Machine-learning estimates, not calculations

Within estimated r2SCAN+rVV10, Pb2ZrTiO6(100) [perovskite (110)] on LiF(100) is found to have an ideal work of separation of 0.5 J/m^2.